These calculated values have been blurred a little, so none is exact.

For a LaNi2(100)/ZnP2(001) stack (remark: this method failed a lab check: a barrier's change between two metals on one substrate), the hole barrier height expected from approximate r2SCAN+rVV10 with HSE06 band edges is about 1.28 eV.
Entry for Be on Ga's site next to F on N's site in wurtzite GaN (P63mc): approximate r²SCAN relative energy of the most stable configuration found at 3.73 Å separation (q = +1, closest pair set to zero) = 1.11 eV.
Approximate r²SCAN puts the Em (3D, upper bound) for C_i diffusion in ordered zinc-blende In0.5Ga0.5As (P-4m2, no. 115, charge state +2) at about 1.87 eV.
Estimated E_bind ((Be_Al–Ti_Al) (q = 0) formed from Be_Al (q = -1) + Ti_Al (q = +1), > 0 is attractive) for a titanium-for-aluminum substitution paired with a beryllium-for-aluminum substitution in aluminum nitride (AlN) (approximate HSE): about 0.53 eV.
The entry for Na on Sn's site next to a vacancy of O in α-SnO (P4/nmm) (remark: at or just beyond a band edge in HSE06) records the approximate HSE charge-state transition level (-/+) referenced to the VBM as 0.67 eV.
At the approximate r²SCAN level, the ΔG_seg (bulk → GB) for Mo in Rh at 500 K is -0.2 eV.
If approximate HSE is used for an yttrium-for-aluminum substitution paired with a silicon-for-aluminum substitution in alpha-aluminum oxide, the resulting metastable charge-state transition level (0/+) referenced to the VBM is about 7.45 eV.
What does approximate HSE give for the E_bind ((C_Ge–V_Ge) (q = -3) formed from C_Ge (q = 0) + V_Ge (q = -3), > 0 is attractive) of a carbon-vacancy complex in germanium (Ge)? about -0.21 eV.
In this work, the dopant–vacancy binding energy (positive for a bound pair) for diffusion of the Ti_Ni-V_Ni complex in nickel (Ni) at the approximate r²SCAN level is 0.06 eV.
We consider Bi2Te2Se on SnS, for which the approximate r2SCAN+rVV10 with HSE06 band edges CBO (Bi2Te2Se relative to SnS) is about -1.61 eV.
Our approximate r²SCAN estimate of the interface segregation energy with respect to a bulk-like site in Si0.5Ge0.5 for tellurium substituted for germanium or silicon at the interface of Si0.5Ge0.5 grown on Si(111) (1.95×10¹⁴ per cm²) (remark: the alloy is an ordered stand-in) is -0.14 eV.
Checked the approximate HSE06 + spin-orbit coupling electron SBH shift for substitutional Sb on Si site 4 of plane 3, with 4 Si nearest neighbors, in sample 15 of an amorphous Ti0.50Si0.50 contact to Si and got -0.5 eV.
